Within ML-r²SCAN, Na3Pb2BrF6 (space group R-3c) is found to have a slope of Eg versus pressure of -19 meV/GPa.

Within ML-r²SCAN, YMg2Pd4In (space group R-3m) is found to have a plasmonic FOM (−Re ε/Im ε) at 633 nm of 0.64.